Learned estimates of DFT results (not simulated directly):

ML-r2SCAN+rVV10 predicts that amorphous Hf45La45Ta10 oxide (remark: a learned potential made the glass) has an E-modulus of 104 GPa.
an ML model of a dielectric-dependent hybrid + SOC gives AgTaO3/LaAlO3 on LaScO3(001) (remark: this method failed a lab check) a valence-band edge of AgTaO3 above that of LaAlO3 of 0.5 eV.
ML-r2SCAN meta-GGA gives trigonal Dy2 O6 Se1 in No. 147 a me* of 0.8 m0.
ML-r2SCAN+rVV10 predicts that monoclinic ditellurium pentoxide (100) on a cubic cadmium fluoride (111) substrate (remark: this method failed a lab check) has an ideal work of separation (W_sep) of 0.7 J/m².
ML-r2SCAN meta-GGA predicts that SrAuGa2 in P-6m2 has an ωp of 5.0 eV.
ML-r2SCAN meta-GGA gives cubic Mn1 Y1 Zn4 in No. 216 a ΔEf of -0.2 eV per atom.
ML-r2SCAN, from the Fermi surface predicts that cubic Ag1 Al2 Mn1 in No. 225 has an average plasma frequency ωp of 5.8 eV.
ML-r2SCANh gives rhombohedral B6 Cd1 Hf1 O18 Sr6 in No. 148 (remark: without LO-TO splitting) a maximum zone-center phonon frequency (no LO-TO splitting) of 1351 cm⁻¹.
ML-r2SCAN+U predicts that Sr3DyCu4O8 in Pmc21 (remark: 4f levels left out) has an estimated energy gap of 0.7 eV.
ML-r2SCAN+rVV10 with HSE06 band edges predicts that antifluorite lithium oxide (111) deposited on orthorhombic Gd3GaO6(110) (remark: 4f levels left out) has a valence-band edge of Li2O above that of Gd3GaO6 of 0.5 eV.
ML-r2SCAN meta-GGA gives Mo and Pt on each other's sites in Ni7MoIrPt6 in P4/mmm (charge: 0) a ΔE for site exchange of a nearby atom pair of 0.4 eV.
ML-HSE06 hybrid DFT predicts that a native O interstitial in cubic Ca6 Gd3 O20 Pa3 Zr1 in No. 225 (remark: further charges may be stable) has a (+/0) defect level above the top of the valence band of 0.6 eV.
ML-r2SCAN meta-GGA predicts that monoclinic Bi1 Mg1 O6 Si1 Y1 in No. 8 (at 300 K) has a κ_lat without phonon-isotope scattering of 2.8 W/(m K).
ML-HSE06, on the structure from r2SCAN+rVV10 predicts that tetragonal Mg4 Mn1 Se5 in No. 82 has an ε∞ of 4.4.
ML-r2SCAN+rVV10 with HSE06 band edges gives cubic lithium antimonide (100) contacted by cubic HoTl(100) (remark: this method failed a lab check; 4f levels left out) an n-type Schottky barrier height of 0.3 eV.
ML-r2SCAN meta-GGA gives an Y3Lu gate electrode on amorphous hafnium oxide (remark: a learned potential made the glass; this method failed a lab check) an effective work function of 3.3 eV.
ML-r2SCAN meta-GGA gives monoclinic Ir7 Ni1 S16 in No. 8 a bulk modulus B0 of 147 GPa.
ML-GW (G₀W₀@r2SCAN) predicts that tetragonal Ba4 Li1 Nb3 O12 in No. 119 has an estimated energy gap of 4.1 eV.
ML-r2SCAN meta-GGA gives amorphous Co48Fe31B21 (remark: a learned potential made the glass) a ΔEf of 0.0 eV per atom.
ML-r2SCAN meta-GGA gives ScTa6Ge in P42/mmc a Drude plasma frequency calculated with r2SCAN of 3.3 eV.
ML-r2SCAN meta-GGA gives tetragonal B2 S4 Y1 in No. 126 an ε∞ (r2SCAN) of 6.2.
ML-r2SCAN meta-GGA gives La5Fe4Si6 in I4/m an electron-phonon resistivity at 300 K of 185 μΩ·cm.
ML-r2SCAN meta-GGA predicts that tetragonal Mg4 Sn3 Sr2 Tl1 in No. 115 has a shear modulus of 22 GPa.
ML-r2SCAN+rVV10 gives dilute-limit Pt incorporation in rhombohedral As in No. 166 a solution enthalpy referenced to the pure solute element of 0.0 eV.
ML-r2SCAN meta-GGA gives MgEr on Si(111) an interface energy of -0.5 J/m².
ML-DFT (PBEsol) gives CaMg2Zr3Zn6Ir4 in Pnma a bulk modulus B0 of 116 GPa.
ML-r2SCAN meta-GGA gives amorphous Si30Te45Se25 (remark: a learned potential made the glass) a static k value of 9.
ML-HSE06 hybrid DFT predicts that the (11-20) surface of rhombohedral As2 S1 Se2 in No. 160 (from the bulk band edges) has an ionization energy of 5.5 eV.
ML-r2SCANh predicts that Fe4Tl2O9 in P2/c has an ε(0) of 21.
an ML model of the study of a defect (r2SCAN, against HSE06's band edges) gives Si at the Ga position in monoclinic Ag2 Ga2 S1 Se3 in No. 5 (remark: further charges may be stable) an E_f(defect) at EF = (EV + EC)/2 for the most favorable chemical potentials of 0.5 eV.
ML-r2SCAN meta-GGA gives the (0001) surface of hexagonal C1 N1 Tc4 in No. 187 a WF of 5.8 eV.
ML-r2SCAN meta-GGA gives LaScSiTaOx glass (La:Sc:Si:Ta = 56:20:14:10) (remark: a learned potential made the glass) a formation energy E_f of -3.5 eV per atom.